At the ML-r2SCAN+rVV10 level, monoclinic cesium lanthanum gallium telluride (Cs2LaGaTe4) in C2/c (temperature: 300) shows an average LTC at 300 K excluding isotope scattering, from r2SCAN Boltzmann transport calculations of 0.4 W/(m·K).